ML-r²SCAN+rVV10 predicts that RuGdCa2F6 [C2/m] has a largest site-resolved magnetic moment of 7.0 μ_B.
ML-r²SCAN predicts that Zn2Pd9Hf [P4/mmm] has a dip reflectance of 52.0 %.
ML-r²SCAN gives Zn2Co3SiNi2Sn [P4mm] an elastic stiffness C44 of 95.0 GPa.
ML-r²SCAN shifted to the HSE06 gap predicts that BiY3La2K6Te12 [C2/m] has an optical constant n at 589 nm of 2.90.